Approximate values from a learned model (not calculations).

Y2Si2O7 (space group P21/c), Sr on Y's site
functional: ML-HSE06
remark: further charges may be stable
transition level above valence band (0/-1): 0.77 eV